# Values estimated by a neural network for real and hypothetical materials (not first-principles results)

With ML-r2SCAN+rVV10 with HSE06 band edges, we obtain for Sn on Sb's site in Ba2AgSb (Fm-3m) (in the growth that favours it most) (remark: further charges may be stable) a formation energy ΔEf with the Fermi level at the center of the bandgap of 0.19 eV.

Calculations on trigonal Nb₃Pb₂AgO₁₀ (P3m1) with ML-HSE06 hybrid DFT yield an estimated Eg of 2.98 eV.

With ML-RPBE, we obtain for the (11-21) surface of hexagonal Al₉Ni₂Na (P6/mmm) an OH adsorption energy (RPBE) of -1.34 eV.

Calculations on the interface between Ru(0001) and CaO(110) (rock salt type) with ML-r2SCAN+rVV10 (remark: this method failed a lab check) yield a work of interfacial separation per unit area of 1.71 J m-2.

With ML-r2SCAN meta-GGA, we obtain for tetragonal RhIr₂Co (I4₁/amd) a plasma energy ħω_p (r2SCAN) of 4.97 eV.

Calculations on an Y-on-In antisite defect (Y_In) in monoclinic In₃Sc₂YSe₆ (C2/m) with ML-r2SCAN+rVV10 with HSE06 band edges (remark: further charges may be stable) yield a trap level Et − Ev (+/0) of 0.59 eV.

With ML-r2SCAN+rVV10, we obtain for the NiC₄H₂O₄(H₂O)₂ bilayer (remark: this method failed a lab check) a separation work of 0.572 J m-2.

With ML-r2SCAN meta-GGA, we obtain for the (111) surface of Mg2AgSn (F-43m) a r2SCAN-calculated adsorption energy E_ads for H₂O of -0.74 eV.

Calculations on the (10-14) surface of rhombohedral LaBO₃ (R-3c) with ML-r2SCAN meta-GGA yield an ionisation energy of 5.83 eV.

Calculations on tetragonal Ir₄SrP₃ (P4/mmm) with ML-r2SCAN meta-GGA yield a shear modulus of 69 GPa.

Calculations on a Cr dopant on a Cu site (Cr_Cu) in monoclinic Be₁₅CuO₁₆ (Cm) with ML-r2SCAN with HSE06 band edges (remark: further charges may be stable) yield a trap level Et − Ev (0/−) of 4.18 eV.

With ML-r2SCAN+U, we obtain for the (10-2) surface of FeNbO2F4 (P21) (from the bulk band edges) an ionisation energy of 9.67 eV.

With ML-r2SCAN and r2SCAN+rVV10, we obtain for tetragonal BaP₂Se₂ (I4₁/amd) an optical permittivity ε_opt of 5.93.

With ML-r2SCAN meta-GGA, we obtain for the (110) surface of Co3O4 (Pm) an ionisation energy of 5.28 eV.

Calculations on a native Rb interstitial (Rbᵢ) in orthorhombic NH₄RbF₂ (Pnma) with ML-HSE06 hybrid DFT (remark: further charges may be stable) yield a trap level Et − Ev (+/0) of 7.90 eV.

With an ML model of a dielectric-dependent hybrid + SOC, we obtain for β-Al0.75In0.25GaO3/β-Al1.25In0.25Ga0.5O3 on β-AlGaO3(−201) (remark: this method failed a lab check) a valence band discontinuity ΔEv (positive if higher in β-Al₀.₇₅In₀.₂₅GaO₃) of 0.18 eV.

With ML-DD-r2SCANH with spin-orbit coupling, we obtain for rhombohedral WLu₂Gd₄O₁₂ (R-3) an estimated Eg of 5.08 eV.

Calculations on amorphous Ga12Si13S39Te36 with an ML model of a learned potential yield a dens. of 3.77 g/cc.

With ML-HSE06 + SOC, we obtain for the Zn₀.₈₇₅Cd₀.₁₂₅Se–Zn₀.₈₇₅Mg₀.₁₂₅Se heterointerface, pseudomorphic on GaAs(001) (remark: this method failed a lab check) a conduction band discontinuity ΔEc (positive if higher in Zn₀.₈₇₅Mg₀.₁₂₅Se) of 0.15 eV.

With ML-r2SCAN+rVV10, we obtain for the interface between Al(111) and Al-terminated Ti₂AlN(0001) (211 MAX type) (remark: this method failed a lab check) a work of interfacial separation per unit area of 2.15 J m-2.

Calculations on monoclinic Pt₂₅Cu₃Zn₃₀Mn₂ (Pm) with ML-r2SCAN meta-GGA yield a Drude plasma frequency of 4.37 eV.

With ML-r2SCAN meta-GGA, we obtain for orthorhombic RhFe₂Sc₃Si₃ (Amm2) a bulk modulus B of 129 GPa.

With ML-TASK, we obtain for tetragonal AlPrSrO₄ (I4mm) (remark: 4f levels left out) an estimated Eg of 4.61 eV.

With ML-HSE06 hybrid DFT, we obtain for tetragonal Sc₄As₃P₉N₂₄ (I4mm) an estimated Eg of 3.25 eV.